{"compound": "AlGe2Te", "space_group": "P-3m1", "method": "ML-r²SCAN+rVV10", "splitting of the top two valence bands [eV]": 0.276}